Neural-network predictions for possibly hypothetical materials (not first-principles results)

| compound | space group | case | theory | total energy change on exchanging the positions of two nearby atoms [eV] |
|---|---|---|---|---|
| orthorhombic Ti2PdSi6 | Pbam | Pd–Ti exchange defect, charge: 0 | ML-r2SCAN meta-GGA | 1.3 |